Calculated results with some random noise added

1. Cu2O (Pn-3m), Cl on O's site next to Mg on Cu's site: approximate hybrid DFT (HSE06) (remark: Cl_O–Mg_Cu(0) can rearrange into a lower defect; Cl_O–Mg_Cu can rearrange into a lower defect) (1+/0) thermodynamic transition level below the conduction band edge 1.78 eV
2. monoclinic gallium oxide, Ga monovacancy adjacent to substitutional Be on the Ga site: approximate hybrid DFT (HSE06) (remark: Be_Ga–v_Ga(0) can rearrange into a lower defect; Be_Ga–v_Ga can rearrange into a lower defect) (0/2-) thermodynamic transition level below the conduction band edge 2.62 eV
3. anatase TiO2 (I41/amd), Y on Ti's site next to Y on Ti's site: approximate hybrid DFT (HSE06) (remark: the host may rearrange around Y_Ti–Y_Ti(+1)) (1+/0) thermodynamic transition level below the conduction band edge 2.97 eV
4. theta-alumina (No. 12), interstitial H atom adjacent to substitutional Si on the Al site: approximate hybrid DFT (HSE06) (2+/0) thermodynamic transition level below the conduction band edge 3 eV
5. diamond cubic Si (Fd-3m), N on Si's site next to Sn on Si's site: approximate hybrid DFT (HSE06) (0/1-) thermodynamic transition level below the conduction band edge 0.05 eV
6. ordered Hf0.5Zr0.5O2 (No. 7), substitutional C on the O site, long-range-ordered alloy: approximate hybrid DFT (HSE06) (3+/2+) thermodynamic transition level below the conduction band edge 3.2 eV
7. α-quartz silica (No. 154), O monovacancy adjacent to substitutional C on the Si site: approximate hybrid DFT (HSE06) (remark: some electrons of C_Si–v_O(-3) may be the host's own; C_Si–v_O(-3) may not be converged) (2-/3-) thermodynamic transition level below the conduction band edge -0.22 eV
8. zinc blende Si0.5Ge0.5, Si monovacancy adjacent to substitutional Sb on the Si site, long-range-ordered alloy: approximate hybrid DFT (HSE06) (remark: Sb_Si–v_Si(0) can rearrange into a lower defect; Sb_Si–v_Si(-1) can rearrange into a lower defect; Sb_Si–v_Si can rearrange into a lower defect) (0/1-) thermodynamic transition level below the conduction band edge 0.69 eV
9. diamond-cubic Ge (Fd-3m), C on Ge's site next to a vacancy of Ge: approximate hybrid DFT (HSE06) (2-/3-) thermodynamic transition level below the conduction band edge -0.11 eV
10. monoclinic hafnium oxide (No. 14), substitutional Ti on the Hf site adjacent to substitutional Lu on the Hf site: approximate hybrid DFT (HSE06) (1+/0) thermodynamic transition level below the conduction band edge 5.52 eV
11. hexagonal lanthanum oxide, substitutional Ge on the La site adjacent to substitutional Al on the La site: approximate hybrid DFT (HSE06) (1+/1-) thermodynamic transition level below the conduction band edge 2.3 eV